Estimates, from a fitted model

# ML-estimated Debye θ [K]; ML-estimated melting point [kelvin]; ML-estimated Young's modulus [GPa]
NaBH5P is 344 549 21.5
barium lead sulfide (Ba0.44Pb0.56S) is 190 1436 53
strontium lanthanum cobalt sulfide (SrLaCoS4) is 281 1527 73
YPCu is 401 1785 159
Sc2Si2B is 607 1918 213
cesium titanium niobium oxide (Cs2Ti2Nb2O) is 177 1225 45.2
LaCuAsO is 308 1758 108
vanadium cobalt selenide (VCoSe2) is 254 1307 92
niobium ruthenium silicide (NbRuSi) is 365 2190 289
Ti0.8Cr0.2 intermetallic is 340 1534 110
BaNb13 intermetallic is 245 2172 92
titanium cobalt boride (Ti1.88Co6.12B2) [P4/mbm] is 545 1596 270
strontium copper carbide (SrCu2C) is 285 1287 87
CuGe1.9S0.1P3 is 417 1080 120
Hf0.14Ta0.86 intermetallic is 241 2855 170
copper palladium telluride (Cu0.3Pd0.7Te2) is 204 909 66